Crystal & Symmetry & System & Functional & Remark & Result \\
\hline
orthorhombic Mg5B2 & Pmmm & - & ML-r²SCAN & - & modulus of rigidity (G) 37.3 GPa \\
tetragonal Ti3VCo2 & P4/mmm & (111) surface plane & ML-r²SCAN & - & WF 3.79 eV \\
amorphous SiO2 with a GaRu metal gate & - & - & ML-r²SCAN & a learned potential made the glass; this method failed a lab check & effective metal work function 4.20 eV \\
Ge4As2Te7(0001)/trigonal Si3N4(10-10) heterojunction & - & - & ML-r²SCAN+rVV10 with HSE06 band edges & - & VBO (Ge4As2Te7 relative to Si3N4) 1.80 eV \\
rhombohedral La2Mg12SiSn3 & R3 & (12-38) surface plane & ML-r²SCAN & - & WF 3.54 eV \\
orthorhombic Ca4HfSc3Te2Se6 & Imm2 & - & ML-r²SCAN & - & estimated energy band gap 0.00 eV \\
monoclinic C6H12N5NaO5 & C2/c & - & ML-r²SCAN and r²SCAN+rVV10 & - & high-frequency dielectric constant ε∞ 2.52 \\
cubic MgSc2Se4 & Fd-3m & (100) surface plane & ML-RPBE & - & energy of adsorption of OH (GGA-RPBE) 0.33 eV \\
Sn(101)/MoSSe monolayer (Se side down) contact & - & - & ML-r²SCAN+rVV10 & - & unrelaxed work of separation W_sep 0.39 J/m^2 \\
Ba0.5Sr0.5ZrO3/Ba0.5Ca0.5Hf0.75Ge0.25O3 on BaHf0.25Ti0.75O3(001) & - & - & an ML model of a dielectric-dependent hybrid+SOC & this method failed a lab check & CBO (Ba0.5Ca0.5Hf0.75Ge0.25O3 relative to Ba0.5Sr0.5ZrO3) 0.73 eV \\
RuAl(110) on LiCl(001) (rock salt structure) & - & - & ML-r²SCAN+rVV10 with HSE06 band edges & - & electron Schottky barrier 3.77 eV \\
hexagonal Cs2Ni3S4 & P6_3/mmc & F_S center & ML-r²SCAN+rVV10 with HSE06 band edges & further charges may be stable & (1+/0) charge transition level above the VBM 0.86 eV \\
rhombohedral Hf4Zr8Ru6N3 & R-3m & - & ML-optB86b-vdW & - & enthalpy of formation -0.98 eV/atom \\
tetragonal HgTaO3 & I4_122 & Hg_i center, optimal growth conditions for forming the defect & ML-r²SCAN with HSE06 band edges & further charges may be stable & defect formation energy E^f for a mid-gap Fermi level 1.26 eV \\
Os(0001)/PtTe2 monolayer contact & - & - & ML-r²SCAN+rVV10 with HSE06 band edges & this method failed a lab check & electron Schottky barrier 1.02 eV \\
hexagonal Ga2Rh3ZnP4 & P6/mmm & - & ML-r²SCAN & - & estimated energy band gap 0.00 eV \\
tetragonal Sr8As5Br & I-4 & - & ML-G0W0 with spin-orbit coupling & - & estimated energy band gap 2.22 eV \\
hexagonal V4ZnAlC2 & P-6m2 & (0001) surface plane & ML-r²SCAN & - & WF 4.51 eV \\
orthorhombic CaSnO3 & - & Sb_Sn center & ML-HSE & further charges may be stable & (1+/0) charge transition level above the VBM 4.19 eV \\
rhombohedral Au4SnP10 & R3m & P_Au + Au_P antisite pair, charge: 0 & ML-r²SCAN & - & close anti-site pair energy 1.67 eV \\
Mg8Rh15MnAl8 & P-1 & (10-1) surface & ML-RPBE & - & N adsorption energy (RPBE) -0.14 eV \\
Zn3PI2F & Pm & - & ML-r²SCAN+rVV10 & - & enthalpy of formation -0.89 eV/atom \\
ScZrGa4Zn2 & P4/mmm & - & ML-r²SCAN & - & modulus of rigidity (G) 57 GPa \\
orthorhombic Rb2HgSe2 & Pbam & - & ML-r²SCAN+rVV10 & - & hole effective mass mh* 2.37 m_e \\
monoclinic Zr8ON2 & C2/m & Va_Zr (q = 0) center, Zr-rich limit & ML-r²SCAN & - & defect formation energy 2.81 eV \\
tetragonal CuSn2O3 & I4/mmm & - & ML-r²SCAN+rVV10 & - & enthalpy of formation -1.17 eV/atom \\
Bi(0001) on Si3N4(10−10) (β-silicon nitride structure) & - & - & ML-r²SCAN+rVV10 & this method failed a lab check & ideal work of separation 0.61 J/m^2 \\
triclinic SrY6O4(PO4)4 & P-1 & - & ML-HSE & - & static relative permittivity 12.7 \\
Ce6SiO12 & R-3 & (0001) surface & ML-r²SCAN & - & E_surf 0.78 J/m^2 \\
Sb7(P2O7)8 & P-1 & - & ML-r²SCAN & - & estimated energy band gap 0.06 eV \\
crystalline Ta3ZrN4 on amorphous ZrO2 with 7 O/nm² between them & - & - & ML-r²SCAN & a learned potential made the glass; this method failed a lab check & effective metal work function 4.45 eV \\
P2Te3 & Pbcn & - & ML-r²SCAN & - & modulus of rigidity (G) 6.4 GPa \\